According to ML-r²SCAN+rVV10, SnBe3Mn3Cs2Te9 (space group Pna21) has a B/G ratio of 1.88.
According to ML-r2SCAN, Pt4Sn2Ag7Ba8 (space group Cm) has a B/G ratio of 2.54.